# Predictions of a model fitted to DFT for materials that may not exist

When orthorhombic CuLaSb2(001) (space group Cmcm) is calculated with ML-r2SCAN meta-GGA, the surface energy is 0.71 J/m2.
We ran ML-r2SCAN meta-GGA on orthorhombic CrSnC2(012) (space group Pmmn) and found that its surface energy is 0.81 J/m2.